# Surrogate-model predictions for known or invented materials

Y2Sc4FeNi6Pt3 (space group P21/c) by ML-r2SCAN => C12 104 GPa
CaVO(PO$_{4}$) (space group C2/c) by ML-r2SCAN+U+rVV10 => site magnetic moment (max.) 1.53 Bohr magnetons